Values estimated by a neural network for materials that may not exist (not calculations).

When the SrSnO3–SrHfO3 heterointerface (substrate: KTaO3(001)) is calculated with an ML model of a dielectric-dependent hybrid + SOC (remark: this method failed a lab check), the valence band offset ΔEv (positive if lower in SrHfO3) is -0.26 eV.
When GaAs/In0.6875Al0.3125As on ZnS0.0625Te0.9375(001) is calculated with ML-HSE06 + SOC (remark: this method failed a lab check), the valence band offset ΔEv (positive if lower in In0.6875Al0.3125As) is 0.38 eV.
We ran ML-r²SCAN+rVV10 on CdPdH2F8 (C2/m, #12) and found that its effective mass of holes is 3.8 m_0.
When Mg2IrAl3 (R-3m, #166) is calculated with ML-r²SCAN, the free-carrier plasma frequency is 4.97 eV.